Rough figures, taken from calculations and perturbed at random

polar orthorhombic hafnium oxide (#29), (Ti$_{Hf}$–Si$_{Hf}$) defect complex / approximate DFT-HSE06 (remark: Si_Hf–Ti_Hf(-4) may not be converged) / (3-/4-) thermodynamic transition level above the valence band edge 5.74 eV
α-quartz SiO2 (P3221), As on Si's site next to a vacancy of Si / approximate DFT-HSE06 / binding energy of the complex (positive = bound) for (As$_{Si}$–V$_{Si}$)$^{×}$ formed from As$_{Si}^{•}$ + V$_{Si}$′ 3.15 eV
gallium nitride, (V$_{Ga}$–Cd$_{Ga}$) defect complex / approximate DFT-HSE06 (remark: Cd_Ga–v_Ga(-4) may not be converged; Cd_Ga–v_Ga can rearrange into a lower defect) / (3-/4-) thermodynamic transition level above the valence band edge 2.86 eV
diamond cubic Si (Fd-3m), Ge on Si's site next to interstitial Co / approximate DFT-HSE06 (remark: at or just beyond a band edge in HSE06) / (+/0) thermodynamic transition level above the valence band edge 1.16 eV
IGZO (#10), (H$_{i}$–V$_{O}$) defect complex, ordered alloy phase / approximate DFT-HSE06 / binding energy of the complex (positive = bound) for E$_F$ at the CBM 0.83 eV
C (Fd-3m), Be on C's site next to O on C's site / approximate DFT-HSE06 / binding energy of the complex (positive = bound) for neutral pair from neutral constituents 6.7 eV